Values estimated by a neural network (not simulated directly)

Eu₃O₁₀U₂ in C2/m, (203)-oriented surface
functional: an ML model of the study of adsorption in HSE06 (starting from r²SCAN's structures)
energy of hydrogen adsorption with the Heyd–Scuseria–Ernzerhof (HSE06) functional: -1.5 eV

GaO₆Sr₂Ta in P6₃/m
functional: ML-PBE0
total (electronic + ionic) dielectric constant: 25

InP with an amorphous Sc₀.₆Sn₀.₄O₁.₇ overlayer
functional: ML-r²SCAN with hybrid band edges
remark: a learned potential made the glass; this method failed a lab check
E_c(Sc₀.₆Sn₀.₄O₁.₇) - E_c(InP): 1.1 eV

Cl₄MnNaTl in I4mm
functional: ML-r²SCAN+rVV10
hole effective mass m_p*: 2.9 m0

CdMg₃S₄ in Pmmn
functional: ML-r²SCAN+rVV10
total (electronic + ionic) dielectric constant: 7

AuFrO₂ in Cmcm, (110)-oriented surface, from the bulk band edges
functional: ML-hybrid DFT (HSE06)
IP: 4.4 eV

MgO₅RuV in P2₁2₁2₁, for T = 300 K
functional: ML-DFT (r2SCAN)
isotope-pure lattice thermal conductivity (LTC): 5 W/(m·K)

single-layer WSe₂ with an amorphous TaYO₄ overlayer
functional: ML-r²SCAN with hybrid band edges
remark: a learned potential made the glass; this method failed a lab check
E_c(TaYO₄) - E_c(WSe₂): 1.4 eV

Bi₄InS₁₆V₇ in P2₁/m
functional: ML-DFT (r2SCAN)
formation energy per atom: -0.9 eV atom⁻¹

YB₄ (110) on top of Ag₂O₃ (010)
functional: ML-r²SCAN+rVV10
remark: this method failed a lab check
work of separation per unit area: 7.0 J/m2

AlFe₃Ru₆Sb₉Sr₃ in Cmcm
functional: ML-DFT (r2SCAN)
formation energy per atom: -0.4 eV atom⁻¹

Fm-3m LaTe(100) on Cmcm CsCuO(110)
functional: ML-r²SCAN+rVV10 with HSE06 band edges
remark: this method failed a lab check
electron barrier height: 0.8 eV

Se₄Sn₃ in R-3m, Sn–Se exchange defect, charge: 0
functional: ML-r²SCAN+rVV10
close anti-site pair energy: 1.7 eV

Bi₂Na in P6/mmm
functional: ML-r²SCAN+rVV10
modulus of rigidity (G): 10 GPa

Ir₃Nb on amorphous Al₂O₃, with 4.5 O/nm² at the interface
functional: ML-DFT (r2SCAN)
remark: a learned potential made the glass; this method failed a lab check
effective work function of the metal on the dielectric: 5.3 eV

Au₃Ge₄ in C2/m
functional: ML-DFT (r2SCAN)
predicted bandgap: 0.0 eV